crystal & symmetry & functional & formation energy [eV per atom] \\
\hline
Mn4ZnFe4Ir12 & Pnnm & ML-r²SCAN & -0.2 \\
tetragonal La$_2$Pt$_3$AuSi$_4$ & P$\bar{4}$m2 & ML-r²SCAN & -1.1 \\
HfCo2InN & P4/mmm & ML-r²SCAN & -0.4 \\
tetragonal LiAgIn$_2$Te$_4$ & I$\bar{4}$ & ML-HSE & -0.6 \\
cubic SrAgAsS$_3$ & P2$_1$3 & ML-r²SCAN & -0.9 \\
PtHf2S5 & Pm & ML-optB86b-vdW & -1.3 \\
orthorhombic CsPrTeF$_2$ & Pnma & ML-r²SCAN+rVV10 & -3.0 \\
Zr2Sc2Ti3Zn2Ag8 & P4/mbm & ML-r²SCAN & -0.1 \\